Learned estimates of DFT results for materials that may not exist (not calculations).

When magnesium in aluminum at 700 K is calculated with ML-r2SCAN meta-GGA, the free energy change per solute atom on segregation from the bulk to grain boundaries is -0.3 eV.